amorphous 69ZnO–19SiO2–12ZrO2 (mol%) was studied in ML-r2SCAN+rVV10 (remark: a learned potential made the glass), where its mean coordination of the cations equals 4.4.
amorphous Mo92Al8 oxynitride with 12% N was studied in ML-r2SCAN+rVV10 (remark: a learned potential made the glass), where its mean coordination of the cations equals 5.1.